ML-r2SCAN gives the (0001) Th3Np3Ga2Te4 surface [R3m] a surface energy γ of 0.86 J/m^2.